Estimated by a model fitted to DFT

## Nb3B4(101)/TiO(001) interface
ML-estimated r2SCAN+rVV10 results
work of separation (WoS): 3.31 J m⁻²

## C2/m Ca3V2O8(201) on R-3m Sr3P2O8(01-15)
ML-estimated r2SCAN+rVV10 results
work of separation (WoS): 1.73 J m⁻²